These calculated values have been blurred a little, so none is exact.

For MoTeSe on CdPSe3 (remark: this method failed a lab check: barrier for holes), approximate r2SCAN+rVV10 with HSE06 band edges gives the VBO (CdPSe3 − MoTeSe) as -0.91 eV.
Using approximate HSE06, we find that the binding energy Eb for n-type limit, EF = Ec (positive means attraction) for an aluminum substitutional on titanium paired with a lanthanum substitutional on strontium in tetragonal strontium titanium oxide (remark: sensitive to the host's soft mode; the perfect host can distort, which the reference lacks) is -0.06 eV.
The entry for Fe replacing Al, Ga or In at the interface of In0.5Al0.5As grown on (001) In0.5Ga0.5As (1.44 x 10^14 cm^-2) records the approximate r2SCAN change in band lineup (In0.5Al0.5As minus In0.5Ga0.5As) as 0.0 eV.
Entry for substitutional As on Si site 4 of plane 2, with 4 Si nearest neighbors, in sample 2 of an amorphous Pt0.50Si0.50 contact to Si: approximate r2SCAN (Ansatz, on VASP's structure, k points: 4, spin orbit: False) change in n-type Schottky barrier height = about -0.4 eV.
This section concerns Al in place of Ga or In at the interface of In0.5Ga0.5As on InP(001) (1.43×10¹⁴ per cm²), whose change in band lineup (In0.5Ga0.5As minus InP) in approximate r2SCAN is about 0.02 eV.
